Neither calculated nor measured, every value below is a machine-learned model's estimate of what the named method would find. Some random noise has been added.

Checked the surrogate HSE06 binding energy (energy released when two neutral defects form a neutral pair) for the 1NN complex of one Ta atom in place of a host Al atom with an empty Al lattice site in θ-Al2O3 and got 6.7 eV.
In the case of the nearest-neighbour pair of an extra W atom on the monolayer and one F atom adsorbed on the sheet in monolayer MoTe2, the neutral-state binding energy from surrogate HSE06 is about 0.73 eV.
Here the neutral-pair binding energy for the S vacancy directly beside an extra Mo atom on the monolayer in monolayer MoS2 is given by surrogate HSE06 as 2.30 eV.
Checked the surrogate HSE06 neutral-state binding energy for Sb substituting for O in the first coordination shell of the Cl_i defect in quartz-type GeO2 and got 1.4 eV.
